Values estimated by a neural network for real and hypothetical materials:

[ML-r2SCAN] Ca3EuZn5Ge3 (P222, orthorhombic), (111) surface plane: E_vac − E_F = 3.26 eV
[ML-r2SCAN] SrCo2Si5 (Immm), (103) surface: E_vac − E_F = 3.95 eV
[ML-r2SCAN] Pt3Zn2As (Pnma, orthorhombic), (031) surface plane: E_vac − E_F = 4.82 eV
[ML-r2SCAN] Sr3Zr4In6Si18Au (P42/m), (120) surface: E_vac − E_F = 3.99 eV